Approximate values: calculated results with some random noise added.

[approximate r²SCAN] The charge-state transition level (-1/-2) referenced to the VBM for the Sn–Ga complex (Sn_Si–Ga_Si) in α-quartz silicon dioxide (remark: some electrons of Ga_Si–Sn_Si(-2) may be the host's own) is about 6.2 eV.
Note on the SnS₂/BiTeBr vdW heterojunction: CBO (top layer relative to the bottom layer) with approximate r2SCAN+rVV10 with HSE06 band edges is about 0.11 eV.
The entry for In for Si in plane 4 (site 2, with 4 Si as neighbours) at a contact of amorphous Ti0.50Si0.50 on Si, sample 3 records the approximate r2SCAN (VASP, relaxed, force limit: 0.01, spin orbit: False) segregation energy with respect to a bulk site as -0.82 eV.
The value we adopt for the approximate r2SCAN+rVV10 with HSE06 band edges p-type Schottky barrier of a Ti₅Si₃(10-10)/AlF₃(01-12) Schottky contact (remark: this method failed a lab check: a barrier's change between two metals on one substrate) is about 7.4 eV.
Question: For the F–Fe complex (Fᵢ–Fe_Ga) in wurtzite gallium(III) nitride (P6₃mc) (remark: Fe_Ga–F_i can rearrange into a lower defect), what is the charge-state transition level (0/-1) under the CBM in approximate HSE? Answer: 2.3 eV.
If you need the VBO (first layer relative to the second layer) for an InAs/GaAs₁₋ₓSbₓ (x = 0.3125) heterostructure, (001) orientation, at the in-plane lattice constant of InP, approximate HSE06+SOC gives about -0.1 eV.
Estimated migration barrier Em in the [0 1 0] direction for diffusion of O-site C via O vacancies in monoclinic zirconium oxide (P2₁/c, q=0) (approximate r²SCAN): 2.61 eV.
In the approximate HSE description of the O–vacancy complex (Oᵢ–V_Si) in silicon-I, the charge-state transition level (0/-1) under the CBM is 0.83 eV.
Going by approximate r2SCAN+rVV10 with HSE06 band edges, the CBO (film relative to the substrate) for the La₂Hf₂O₇(110)/PbTi₃O₇(100) heterointerface should be 1.1 eV.
Note that the approximate r2SCAN (VASP, relaxed, spin orbit: False) segregation energy with respect to a bulk site for sample 11 of silicon contacted by amorphous Ti₀.₅₀Si₀.₅₀ with the Si atom at site 4 of plane 4 (adjacent to 1 Ti and 4 Si) replaced by In is -0.94 eV.
The VBO (film relative to the substrate) obtained with approximate r2SCAN+rVV10 with HSE06 band edges for the LuN(100)/AcBr₃(11-20) heterointerface is about 3.47 eV.
The short answer is that the approximate HSE pair binding energy for Sc_Zr′ + Si_Zr′′ → (Sc_Zr–Si_Zr)′′′ (positive means attraction) for Sc on Zr's site next to Si on Zr's site in monoclinic ZrO2 (P21/c) (remark: some electrons of Sc_Zr–Si_Zr(-3) may be the host's own; some electrons of Si_Zr(-2) may be the host's own) is about -0.1 eV.
Going by approximate HSE, the pair binding energy for neutral pair from neutral constituents (positive means attraction) for the vacancy–Sn complex (V_O–Sn_Hf) in monoclinic hafnium dioxide (P2₁/c) should be about 2.0 eV.
Checked the approximate r2SCAN (Ansatz, on VASP's structure) change in electron Schottky barrier height for Sb_Si at the a-Ti₀.₅₀(Si,Ge)0.50/Si₀.₅Ge₀.₅ contact (sample 12, plane 3, site 2, neighbours: 2 Ge, 2 Si) and got about -0.82 eV.
The short answer is that the approximate r2SCAN+rVV10 unrelaxed work of separation W_sep for PtTe₂ monolayer supported on Ti₂CCl₂ is about 0.4 J/m².
